According to an ML model of the study of adsorption in HSE06+D4 (starting from r2SCAN's structures), the (11-2) facet of monoclinic PtGaTe₄ (#12) has a hydrogen adsorption energy E_ads at the HSE06-D4 level of 0.01 eV.